Properties predicted by machine learning for possibly hypothetical materials.

Rh(111) on Ti-ended Ti2SC(0001) (211 MAX structure) by ML-r²SCAN+rVV10 (remark: this method failed a lab check) → work of adhesion (at most twice the metal's surface energy) 5.4 J/m²
4H-structured SiC(10−10) covered by TiN(001) by ML-r²SCAN+rVV10 (remark: this method failed a lab check) → work of adhesion (at most twice the metal's surface energy) 2.13 J/m²